Predictions of a model fitted to DFT for materials that may not exist (not calculations).

cubic Co2MnGa(110)/monoclinic Cu2GeS3(010) interface / ML-r2SCAN+rVV10 (remark: this method failed a lab check) / work of separation per unit area 2.3 J/m²
magnesium mercury selenide (MgHg4Se5) (R32) / ML-r2SCAN+rVV10 / effective mass of a hole (m*_h) 0.8 mₑ